Task: estimate the ML-r2SCAN meta-GGA result for TiRe on a β-Ga2O3(100) substrate.
Answer: interfacial energy γ -1.53 J m⁻²

Q: What does ML-r2SCAN meta-GGA give for vanadium dihydride on an InGaP2(110) substrate?
A: The interfacial energy γ is 1.04 J m⁻².

Task: estimate the ML-r2SCAN meta-GGA result for lithium on a β-Ga2O3(001) substrate.
Answer: interfacial energy γ -5.75 J m⁻²

Q: What does ML-r2SCAN meta-GGA give for Ca2N on Si(110)?
A: The interfacial energy γ is 0.10 J m⁻².

Q: What does ML-r2SCAN meta-GGA give for CoGa3 on an O-terminated diamond(100) substrate?
A: The interfacial energy γ is -2.16 J m⁻².

Q: What does ML-r2SCAN meta-GGA give for RhSn on GaSb(110)?
A: The interfacial energy γ is 0.55 J m⁻².

Q: What does ML-r2SCAN meta-GGA give for ScZn12 on a silicon(110) substrate?
A: The interfacial energy γ is 0.87 J m⁻².

Q: What does ML-r2SCAN meta-GGA give for BeCu on a silicon(100) substrate, with segregated Ba?
A: The interfacial energy γ is 1.14 J m⁻².

Q: What does ML-r2SCAN meta-GGA give for CuZn on an InGaAs2(001) substrate?
A: The interfacial energy γ is 0.92 J m⁻².

Q: What does ML-r2SCAN meta-GGA give for Pd2Ga on a cadmium telluride (001) substrate?
A: The interfacial energy γ is 0.82 J m⁻².

Task: estimate the ML-r2SCAN meta-GGA result for ZrNi2Si2 on a gallium nitride (0001) substrate.
Answer: interfacial energy γ 0.54 J m⁻²

Q: What does ML-r2SCAN meta-GGA give for Y3Au2 on a boron arsenide (001) substrate?
A: The interfacial energy γ is -0.82 J m⁻².

Q: What does ML-r2SCAN meta-GGA give for Ti2Cu3 on GaN(10-10)?
A: The interfacial energy γ is -0.27 J m⁻².

Q: What does ML-r2SCAN meta-GGA give for MoNi4 on a zinc telluride (001) substrate?
A: The interfacial energy γ is 1.23 J m⁻².

Q: What does ML-r2SCAN meta-GGA give for PtSn2 on a diamond(100) substrate?
A: The interfacial energy γ is 4.46 J m⁻².

Task: estimate the ML-r2SCAN meta-GGA result for tantalum nitride on a cadmium sulfide (0001) substrate.
Answer: interfacial energy γ -1.04 J m⁻²